Surrogate-model predictions

Formula & Method & Remark & Interface separation energy [J/m^2] \\
\hline
AlB2-type YSi2 (11-20)/orthorhombic Zr2Se (010) interface & ML-predicted r2SCAN+rVV10 & - & 2.3 \\
cubic MgAg (100)/hexagonal MoC (11-20) interface & ML-predicted r2SCAN+rVV10 & - & 2.5 \\
tetragonal Ti5Se4 (100)/B2 ErMg (111) interface & ML-predicted r2SCAN+rVV10 & - & 1.7 \\
cubic TiW (110) [bcc (110)]/perovskite YScO3 (100) interface & ML-predicted r2SCAN+rVV10 & this method failed a lab check: work of separation & 2.2 \\
hexagonal Dy (10-10)/rhombohedral Sr3P2O8 (01-12) interface & ML-predicted r2SCAN+rVV10 & this method failed a lab check: work of separation & 1.5 \\
I4/mmm MoSi2(101) on F-43m InP(100) & ML-predicted r2SCAN+rVV10 & this method failed a lab check: work of separation & 2.2 \\
CsCl-type PrHg (110)/hexagonal NiAs (10-10) interface & ML-predicted r2SCAN+rVV10 & - & 2.1 \\
tetragonal CuAl2 (101)/tetragonal BaTe3 (100) interface & ML-predicted r2SCAN+rVV10 & this method failed a lab check: work of separation & 1.3 \\
α-Pt2Si (101)/trigonal ThCu2P2 (10-11) interface & ML-predicted r2SCAN+rVV10 & this method failed a lab check: work of separation & 2.1 \\
cubic LaPt2 (110)/orthorhombic ZrGe2 (010) interface & ML-predicted r2SCAN+rVV10 & - & 2.9 \\
hexagonal NbN (10-10)/orthorhombic PtSi (011) interface & ML-predicted r2SCAN+rVV10 & - & 1.6 \\
β-Ta2N (10-10)/tetragonal KrF2 (101) interface & ML-predicted r2SCAN+rVV10 & this method failed a lab check: work of separation & 7 \\